K2CsAlF6 (R-3m) was studied in ML-r²SCAN, where its polaron binding energy E_p (holes) equals 493 meV.
GeSeCl2 (Pnna) was studied in ML-r2SCAN+rVV10 and r2SCAN, where its polaron binding energy E_p (holes) equals 78 meV.
Sr2La2MgTi3O12 (P1) was studied in ML-r²SCAN, where its polaron binding energy E_p (holes) equals 317 meV.
Within ML-r2SCAN+rVV10 and r2SCAN, NaGaP2S6 (Fdd2) is found to have a polaron binding energy E_p (holes) of 89 meV.
Ga4Ge3Te2As2S2 (I-42m) was studied in ML-r2SCAN+rVV10 and r2SCAN, where its polaron binding energy E_p (holes) equals 7 meV.
Ba3S2Se (P-3m1) was studied in ML-r2SCAN+rVV10 and r2SCAN, where its polaron binding energy E_p (holes) equals 87 meV.
SrGa2Te2Se2 (Cccm) was studied in ML-r2SCAN+rVV10 and r2SCAN, where its polaron binding energy E_p (holes) equals 26 meV.
MgInGaS4 (P-1) was studied in ML-r2SCAN+rVV10 and r2SCAN, where its polaron binding energy E_p (holes) equals 86 meV.
Within ML-r²SCAN, MgZn2BeS4 (I-42m) is found to have a polaron binding energy E_p (holes) of 63 meV.
Tl4SnS4 (P-421c) was studied in ML-r²SCAN, where its polaron binding energy E_p (holes) equals 41 meV.
MgSm2Te4 (C2/m) was studied in ML-r2SCAN+rVV10 and r2SCAN, where its polaron binding energy E_p (holes) equals 24 meV.
Mg5Ag2Sb4 (I-42m) was studied in ML-r2SCAN+rVV10 and r2SCAN, where its polaron binding energy E_p (holes) equals 9 meV.